Machine-learning estimates, not calculations

ZrSiO4 in I41/amd, La on Si's site next to Mg on Zr's site | surrogate HSE06 (remark: shallow levels aren't counted) | thermodynamic charge transition level (+1/0) from the valence band: 0.83 eV
CuAu-type InGaAs2, W in place of one In atom beside a Te atom occupying an As site, an ordered alloy | surrogate HSE06 | binding energy (positive if they attract) (between neutral defects): -0.05 eV
wurtzite BeO, interstitial Fe paired with an interstitial Co atom at nearest-neighbour distance | ML-predicted HSE06 (remark: shallow levels aren't counted) | transition level above valence band (0/-1): 7.51 eV
β-Ga2O3 in C2/m, Cd substituting for Ga and C on the O sublattice side by side | estimated HSE06 | stabilization energy of the pair in C_O(+4) + Cd_Ga(-1) → C_O–Cd_Ga(+3): 2.03 eV